Formula	Symmetry	System	Method	Remark	Result
TaTi3W3C7	#156	neutral C vacancy, C-rich chemical potentials	ML-DFT (PBEsol)	-	energy of formation 0.18 eV
SrMgCl4	#29	-	ML-HSE06 hybrid DFT	-	ε_inf 2.82
Ag2HfTiO5	#139	-	ML-r2SCAN meta-GGA	-	hole effective mass mh* 2.30 mₑ
Ga2O3(0001) (corundum structure) with a Nb(110) overlayer	-	-	ML-r2SCAN+rVV10	this method failed a lab check	interfacial cleavage energy 2.16 J/m^2
Fd-3m C(110) on I4/mmm Ba2ZrS4(001), fit 2	-	-	ML-r2SCAN+rVV10 with HSE06 band edges	-	ΔEv (C relative to Ba2ZrS4) 0.20 eV
a-HfO2–largely disordered HfCo interface, interfacial oxygen 2 nm⁻²	-	-	ML-r2SCAN meta-GGA	a learned potential made the glass; this method failed a lab check	WF_eff 3.69 eV
1L-WSi2N4 contacted by Mg(10-10)	-	-	ML-r2SCAN+rVV10 with HSE06 band edges	this method failed a lab check	n-SBH 0.44 eV
face-centered cubic platinum	-	dilute Pd solute	ML-r2SCAN meta-GGA	-	E_sol relative to the pure solute element -0.21 eV